{"formula": "W₃V gate on a-HfO₂", "xc": "ML-r2SCAN meta-GGA", "remark": "a learned potential made the glass", "W_sep (unrelaxed) [J m⁻²]": 3.11}